Machine-learning estimates, not calculations

* tetragonal NbIr(110)/cubic Ag(111) junction: ML-predicted r²SCAN+rVV10 interfacial work of separation 3 J/m²
* RuO2(110) with a Mg(0001) overlayer: ML-predicted r²SCAN+rVV10 (remark: this method has passed no lab check, and failed one on pairs that react) interfacial work of separation 3.27 J/m²